Output of a DFT surrogate for materials that may not exist (not simulated directly)

Calculations on YZrTaN3 [P2_1/m, monoclinic] with ML-r2SCAN yield a K0 of 235 GPa.
With ML-r2SCAN, we obtain for CrMnNi2 [Ibam, orthorhombic] a K0 of 148 GPa.
With ML-r²SCAN+rVV10, we obtain for YAgMgTe3 [R3m, rhombohedral] a K0 of 46 GPa.
With ML-r2SCAN, we obtain for La(HF)(BF4)2F [P21/m] a K0 of 36 GPa.
Calculations on SrAcTl2 [Fm-3m, cubic] with ML-r2SCAN yield a K0 of 36 GPa.
Calculations on Ag4TiGe3Te8 [R-3m, rhombohedral] with ML-r2SCAN yield a K0 of 59 GPa.
Calculations on Ca2PdGa2 [C2/m, monoclinic] with ML-r2SCAN yield a K0 of 53 GPa.
With ML-r2SCAN, we obtain for DyLaS3 [Pnma, orthorhombic] a K0 of 78 GPa.